Approximate values from a learned model for known or invented materials

Calculations on amorphous SiO2/HfO2 with an oxide layer of 50% Po and 50% Tc with ML-DFT-r2SCAN (remark: a learned potential made the glass; this method failed a lab check; the HfO2 is largely crystalline) yield a ΔVth of -0.63 V.
Calculations on Sb(0001) on MoSi-ended Mo3Si(001) (A15 structure) with ML-r2SCAN+rVV10 (remark: this method failed a lab check) yield an interface separation energy of 1.8 J/m^2.
Calculations on a-Sc0.6Mg0.4O0.79N0.34/GaN with ML-r2SCAN with hybrid band edges (remark: a learned potential made the glass; this method failed a lab check) yield a conduction-band edge of Sc0.6Mg0.4O0.79N0.34 above that of GaN of 1.0 eV.
Calculations on the (001) surface of Y4Pt9Zn27 in C2/m with ML-DFT-r2SCAN yield a WF of 4.2 eV.
Calculations on orthorhombic YSc2P4 in Fddd, #70 with ML-DFT-r2SCAN yield a compression modulus of 90 GPa.
With ML-DFT-r2SCAN, we obtain for a neutral Be vacancy in ZnBeS2 in F-43m (Be-rich) a formation energy E_f of 4.9 eV.
With ML-DFT-HSE06, we obtain for orthorhombic CuB3O5 in P212121, #19 an estimated band gap of 4.1 eV.
Calculations on BN (0001) [P63/mmc] with a Pr2O2S (0001) [P-3m1] overlayer with ML-r2SCAN+rVV10 with HSE06 band edges (remark: 4f levels left out) yield a valence-band edge of Pr2O2S above that of BN of 0.8 eV.